Surrogate-model predictions

Q: What does ML-predicted r²SCAN+rVV10 give for the orthorhombic PtSi(101)/face-centered cubic Pt(111) interface?
A: The work of separation is 3.55 J/m².